Surrogate-model predictions

ML-estimated HSE06 predicts that a nearest-neighbor pair of palladium in place of one germanium atom and oxygen in place of one germanium atom in diamond-cubic Ge (Fd-3m) has a pair binding energy (O_Ge(0) + Pd_Ge(-2) → O_Ge–Pd_Ge(-2)) of 1.56 eV.
ML-HSE06 gives Mg substituting for Hf next to the Be_Hf substitutional defect in monoclinic HfO2 a charge-conserving binding energy for Be_Hf(+1) + Mg_Hf(0) → Be_Hf–Mg_Hf(+1) of 1.31 eV.
ML-estimated HSE06 gives Ag on the B sublattice next to K at a site normally held by B in h-BN (P63/mmc) a binding energy with pair and constituents neutral of 2.74 eV.
ML-estimated HSE06 predicts that the Na_C-Co_i complex in 3C-SiC (F-43m) has a neutral binding energy of 2.51 eV.
ML-estimated HSE06 gives a Ni interstitial beside a Fe atom at an interstitial site in wurtzite GaN (P63mc) a neutral binding energy of 0.41 eV.
ML-DFT-HSE06 gives vanadium (V, which isn't a vacancy) on Si's site next to interstitial C in diamond cubic Si (Fd-3m) a pair binding energy (E_F at the VBM, energy released on pairing) of 0.7 eV.
ML-estimated HSE06 gives the Sc_Al-V_O pair in α-Al2O3 an energy gain upon Sc_Al(0) + v_O(-2) → Sc_Al–v_O(-2) of 1.91 eV.
ML-predicted HSE06 predicts that Si on O's site next to Zr on Sn's site in rutile SnO2 has a binding energy (positive if they attract) (Fermi level at mid-gap) of 0.6 eV.
ML-HSE06 gives the first-neighbour pair formed by Be substituting for Si and substitutional Zr on the Si site in alpha-quartz SiO2 a fixed-charge binding energy for Be_Si(+1) + Zr_Si(0) → Be_Si–Zr_Si(+1) of 0.9 eV.
surrogate HSE06 predicts that the first-neighbour pair formed by one F atom in place of a host O atom and the Zn-on-Zr substitution in monoclinic ZrO2 has a binding energy for F_O(+1) + Zn_Zr(-2) → F_O–Zn_Zr(-1) of 0.91 eV.
ML-HSE06 gives a complex of Y occupying one Zn site and one Cl atom in place of a host Te atom at nearest-neighbour separation in zinc-blende ZnTe a binding energy (positive if they attract) (between neutral defects) of 1.92 eV.
ML-estimated HSE06 predicts that a single Fe atom replacing Al and the C-on-N substitution side by side in wurtzite AlN has a binding energy associated with C_N(-1) + Fe_Al(0) → C_N–Fe_Al(-1) of 0.36 eV.